Estimated by a model fitted to DFT

When cubic PdCu3(110) on C15 YRh2(100) is calculated with ML-estimated r2SCAN+rVV10, the work of separation is 3.3 J/m².
When Pm-3m PrCd(110) on C2/m Ni3Sn4(100) is calculated with ML-estimated r2SCAN+rVV10, the work of separation is 2.9 J/m².
When tetragonal Mo2B(101) on B2 ErMg(111) is calculated with ML-estimated r2SCAN+rVV10, the work of separation is 3.4 J/m².
When tetragonal Nb5Se4(100) on trigonal Ni2In3(10-10) is calculated with ML-estimated r2SCAN+rVV10, the work of separation is 0.9 J/m².
When Fm-3m Cu(111) on R32 Ni3S2(01-12) is calculated with ML-estimated r2SCAN+rVV10, the work of separation is 2.4 J/m².
When bcc Ta(100) on monoclinic Zn3Mo2O9(001) is calculated with ML-estimated r2SCAN+rVV10 (remark: this method failed a lab check: work of separation), the work of separation is 3.1 J/m².
When Au(001) on BaO(110) is calculated with ML-estimated r2SCAN+rVV10 (remark: this method failed a lab check: a work of adhesion's change between two substrates), the work of separation is 1 J/m².
We ran ML-estimated r2SCAN+rVV10 on P213 PdGa(100) on P63/mmc Pt2B(0001) and found that its work of separation is 3.2 J/m².
We ran ML-estimated r2SCAN+rVV10 on fluorite-type NiSi2(111) on hexagonal TiSe(10-10) and found that its work of separation is 1.1 J/m².
We ran ML-estimated r2SCAN+rVV10 on tetragonal MgF2(100) on trigonal SrMg2N2(0001) and found that its work of separation is 0.7 J/m².
When cubic TiW(100) [bcc (100)] on L21 Co2MnAl(100) is calculated with ML-estimated r2SCAN+rVV10, the work of separation is 4.6 J/m².
When trigonal Pr2O2S(0001) on trigonal MgI2(0001) is calculated with ML-estimated r2SCAN+rVV10, the work of separation is 0.3 J/m².